Estimates, from a fitted model

ML-estimated characteristic Debye temperature [kelvin]
SrSiV2O8, 474
Pb2Cu2NiSe2O2, 192
PdHo2SrO5, 392
Os2CsAs2 (space group I4/mmm, no. 139), 202
YPtZn, 232
SnRh5Si, 332
NaLiIn2GeS6, 240
Rb0.95Ni1.116Pd0.744S2, 198
Rb3FeAs2O8, 291
Ag5S3, 176
ZnBa3N5, 261
Pd2SnS4, 253
Pt7B3, 253
LuZn2AgTe4, 175
CrTbGe, 292
Ce5Si2Ir, 186
Ta2SiHg6, 158
Li3NbNi2O6, 565
Y3Ta4Se16, 198
PdHoGe, 277
GdMn5As4Pd7, 229
Cs2BaSnO4 (space group P31), 221
RhSnGaTa, 252
Ni2HgO4 (space group I4_1/a, no. 88), 295
MgScSi, 502
CsSb2CuSe4, 166
Y7Si2I12N, 159
Mn0.6Ni0.4P, 503
TiFeNi0.25Rh0.75Al, 532
Zr0.9As1.4Sn0.1Se0.5, 333
Ba0.67K0.33SbO3, 440
Pb2Ti2Sb2OF2 (space group I4/mmm), 189